Estimated by a model fitted to DFT

compound & functional & remark & result \\
\hline
ZrIr$_{3}$(111) deposited on Rh(110) & ML-predicted r2SCAN+rVV10 & - & work of separation (WoS) 4.7 J m⁻² \\
Fm-3m Pt(111) on P213 PdGa(111) & ML-predicted r2SCAN+rVV10 & - & work of separation (WoS) 3.3 J m⁻² \\
R-3c Ga2O3(10-11) on Pmc21 AlGaN2(010) [wurtzite (10-10)] & ML-predicted r2SCAN+rVV10 & - & work of separation (WoS) 1.9 J m⁻² \\
Cu$_{2}$O(111) deposited on Mg$_{3}$Nb$_{6}$O$_{11}$(0001) & ML-predicted r2SCAN+rVV10 & - & work of separation (WoS) 1.6 J m⁻² \\
Se(10$\bar{1}$0) deposited on AlN(10$\bar{1}$0) & ML-predicted r2SCAN+rVV10 & - & work of separation (WoS) 0.7 J m⁻² \\
polar orthorhombic ZrO$_{2}$(100) deposited on GaF$_{3}$(01$\bar{1}$2) & ML-predicted r2SCAN+rVV10 & - & work of separation (WoS) 1.9 J m⁻² \\
TaP(103) deposited on MoSe$_{2}$(0001) & ML-predicted r2SCAN+rVV10 & this method failed a lab check: work of separation & work of separation (WoS) 0.4 J m⁻² \\
PtSn(10$\bar{1}$1) deposited on YPd$_{3}$(110) & ML-predicted r2SCAN+rVV10 & - & work of separation (WoS) 3 J m⁻² \\
HfW$_{2}$(110) deposited on Ni(100) & ML-predicted r2SCAN+rVV10 & - & work of separation (WoS) 5 J m⁻² \\
CaWO$_{4}$(001) deposited on MnS(100) & ML-predicted r2SCAN+rVV10 & - & work of separation (WoS) 0.9 J m⁻² \\
TiIr$_{3}$(110) deposited on LaH$_{2}$(111) & ML-predicted r2SCAN+rVV10 & - & work of separation (WoS) 3.2 J m⁻² \\
SrF$_{2}$(110) deposited on Ga$_{2}$AsP(112) [zincblende (110)] & ML-predicted r2SCAN+rVV10 & - & work of separation (WoS) 0.7 J m⁻² \\
WSe$_{2}$(0001) deposited on BAs(111)A & ML-predicted r2SCAN+rVV10 & - & work of separation (WoS) 0.4 J m⁻² \\
Rb$_{2}$Te(111) deposited on ScVO$_{4}$(100) & ML-predicted r2SCAN+rVV10 & - & work of separation (WoS) 0.3 J m⁻² \\
YPd$_{3}$(110) deposited on VN(100) & ML-predicted r2SCAN+rVV10 & - & work of separation (WoS) 2.3 J m⁻² \\
Pd$_{13}$Te$_{3}$(111) deposited on VRh$_{3}$(111) & ML-predicted r2SCAN+rVV10 & - & work of separation (WoS) 3.4 J m⁻² \\
WSe$_{2}$(0001) deposited on AgScO$_{2}$(0001) & ML-predicted r2SCAN+rVV10 & - & work of separation (WoS) 0.9 J m⁻² \\
I41md TaP(103) on Fm-3m HoS(100) & ML-predicted r2SCAN+rVV10 & - & work of separation (WoS) 1.5 J m⁻² \\
ZrAl$_{3}$(101) deposited on BeTe(110) & ML-predicted r2SCAN+rVV10 & this method failed a lab check: work of separation & work of separation (WoS) 1.1 J m⁻² \\
NiSi(011)/Cu$_{3}$Au(111) interface & ML-predicted r2SCAN+rVV10 & this method has passed no lab check, and failed one on pairs that react & interfacial cleavage energy 2.8 J m⁻² \\
Pt(100) deposited on PdTe$_{2}$(0001) & ML-predicted r2SCAN+rVV10 & - & work of separation (WoS) 2.6 J m⁻² \\
Ta$_{2}$C(01$\bar{1}$1) deposited on Al$_{4}$C$_{3}$(0001) & ML-predicted r2SCAN+rVV10 & this method failed a lab check: work of separation & work of separation (WoS) 2 J m⁻² \\
YbHg(110) deposited on CaPtO$_{3}$(110) & ML-predicted r2SCAN+rVV10 & this method failed a lab check: work of separation & work of separation (WoS) 4.1 J m⁻² \\
CuAl(10$\bar{1}$) deposited on TiB(101) & ML-predicted r2SCAN+rVV10 & - & work of separation (WoS) 3.9 J m⁻² \\
PrOI(001) deposited on RuS$_{2}$(100) & ML-predicted r2SCAN+rVV10 & - & work of separation (WoS) 0.5 J m⁻² \\
Sc-terminated ScB$_{2}$(0001)/CoAl(110) interface & ML-predicted r2SCAN+rVV10 & this method has passed no lab check, and failed one on pairs that react & interfacial cleavage energy 3.7 J m⁻² \\
PaIr$_{3}$(100) deposited on TiN(100) & ML-predicted r2SCAN+rVV10 & - & work of separation (WoS) 2.8 J m⁻² \\
tetragonal BaTiO$_{3}$(100) deposited on BaZrN$_{2}$(001) & ML-predicted r2SCAN+rVV10 & - & work of separation (WoS) 3.1 J m⁻² \\
Ir$_{3}$Ge$_{7}$(110) deposited on Nb$_{5}$Si$_{3}$(110) & ML-predicted r2SCAN+rVV10 & - & work of separation (WoS) 3.7 J m⁻² \\
ScPt(110) deposited on KTbS$_{2}$(10$\bar{1}$4) & ML-predicted r2SCAN+rVV10 & this method failed a lab check: work of separation & work of separation (WoS) 1.2 J m⁻² \\
TaN(10$\bar{1}$1) [P$\bar{6}$m2] deposited on Si(100) & ML-predicted r2SCAN+rVV10 & this method failed a lab check: work of separation & work of separation (WoS) 3.2 J m⁻² \\
ThNi$_{2}$(10$\bar{1}$1) deposited on Lu(10$\bar{1}$1) & ML-predicted r2SCAN+rVV10 & - & work of separation (WoS) 2.9 J m⁻² \\